Surrogate-model predictions (not simulated directly)

Calculations on SrNiAs<sub>2</sub> (Fmm2) with ML-DFT (r2SCAN) yield a Drude plasma frequency of 3.4 eV.

With ML-r2SCAN+U, we obtain for Sr<sub>3</sub>YGe<sub>2</sub>O<sub>9</sub> (P-3m1) a Drude plasma frequency of 1.3 eV.

Calculations on SrYPdSi<sub>2</sub> (C2/m) with ML-DFT (r2SCAN) yield a Drude plasma frequency of 2.7 eV.

With ML-DFT (r2SCAN), we obtain for ScNiZn<sub>4</sub> (Pmma) a Drude plasma frequency of 4.2 eV.

With ML-r2SCAN+rVV10, we obtain for Yb<sub>4</sub>YTe<sub>8</sub> (P-3m1) a Drude plasma frequency of 1.5 eV.

Calculations on CaNiSn (P63/mmc) with ML-DFT (r2SCAN) yield a Drude plasma frequency of 4.7 eV.

Calculations on BaZnP2 (I4/mmm) with ML-DFT (r2SCAN) yield a Drude plasma frequency of 3.9 eV.

Calculations on Mn<sub>2</sub>Ni<sub>3</sub>Ge<sub>2</sub> (P-4m2) with ML-DFT (r2SCAN) yield a Drude plasma frequency of 4.4 eV.

Calculations on Ca3La2Ru2 (C2/m) with ML-DFT (r2SCAN) yield a Drude plasma frequency of 2.2 eV.

Calculations on Ce2Rh2Ga (Cmce) with ML-DFT (r2SCAN) yield a Drude plasma frequency of 2.1 eV.

Calculations on ordered La<sub>2</sub>BiS<sub>0.5</sub>Se<sub>0.5</sub> (P2/m) with ML-r2SCAN+rVV10 yield a Drude plasma frequency of 3.0 eV.

Calculations on CaAu2Zn6 (P4/mmm) with ML-DFT (r2SCAN) yield a Drude plasma frequency of 6.9 eV.

With ML-DFT (r2SCAN), we obtain for RhLaIn<sub>2</sub> (P4/mmm) a Drude plasma frequency of 4.5 eV.

Calculations on Sr4IrLa (C2/c) with ML-DFT (r2SCAN) yield a Drude plasma frequency of 1.7 eV.

With ML-DFT (r2SCAN), we obtain for Ba<sub>2</sub>Sr<sub>5</sub>Mg (Pbam) a Drude plasma frequency of 1.5 eV.

With ML-r2SCAN, from the Fermi surface, we obtain for Nb<sub>2</sub>ReCu<sub>3</sub> (P6<sub>3</sub>/mmc) a ⟨ħω_p⟩ of 3.4 eV.

Calculations on Y<sub>8</sub>As<sub>4</sub>NiSe<sub>3</sub> (R-3m) with ML-DFT (r2SCAN) yield a Drude plasma frequency of 2.1 eV.

With ML-DFT (r2SCAN), we obtain for YAg<sub>2</sub>Zn<sub>4</sub> (I4/mmm) a Drude plasma frequency of 5.1 eV.

With ML-DFT (r2SCAN), we obtain for Er<sub>6</sub>Zn<sub>23</sub>Ge (Fm-3m) a Drude plasma frequency of 3.2 eV.

Calculations on ordered ZrLiSiAs<sub>0.5</sub>P<sub>0.5</sub> (P4mm) with ML-DFT (r2SCAN) yield a Drude plasma frequency of 3.1 eV.

Calculations on BaSc2Sn2 (P1) with ML-DFT (r2SCAN) yield a Drude plasma frequency of 0.7 eV.

Calculations on La<sub>2</sub>Fe<sub>2</sub>Si<sub>2</sub>C (C2/m) with ML-DFT (r2SCAN) yield a Drude plasma frequency of 1.3 eV.

Calculations on LaSiRh2 (R-3m) with ML-DFT (r2SCAN) yield a Drude plasma frequency of 3.7 eV.

Calculations on Y<sub>6</sub>Tm<sub>3</sub>Si<sub>3</sub>Ru<sub>2</sub>Pt<sub>6</sub> (P-62m) with ML-DFT (r2SCAN) yield a Drude plasma frequency of 2.4 eV.

Calculations on WPt6Ag (P4/mmm) with ML-DFT (r2SCAN) yield a Drude plasma frequency of 3.7 eV.

Calculations on Fe<sub>4</sub>RhAl<sub>5</sub> (P4/mmm) with ML-DFT (r2SCAN) yield a Drude plasma frequency of 2.8 eV.

Calculations on Li<sub>2</sub>Sn<sub>2</sub>As<sub>3</sub> (C2/m) with ML-r2SCAN+rVV10 yield a Drude plasma frequency of 2.1 eV.

With ML-DFT (r2SCAN), we obtain for VPd<sub>2</sub>Co (Ama2) a Drude plasma frequency of 2.4 eV.

Calculations on Cu<sub>10</sub>Pd<sub>14</sub>S<sub>3</sub> (Fm-3m) with ML-r2SCAN, from the Fermi surface yield a ⟨ħω_p⟩ of 2.7 eV.

With ML-DFT (r2SCAN), we obtain for Ti2Ni2Rh (P4/mbm) a Drude plasma frequency of 3.6 eV.

Calculations on Y<sub>2</sub>PdPt<sub>4</sub>Si<sub>3</sub> (P-4m2) with ML-DFT (r2SCAN) yield a Drude plasma frequency of 4.1 eV.

With ML-DFT (r2SCAN), we obtain for Y<sub>6</sub>Zn<sub>5</sub>Si<sub>12</sub>Ir<sub>9</sub>Pt<sub>10</sub> (R-3m) a Drude plasma frequency of 2.7 eV.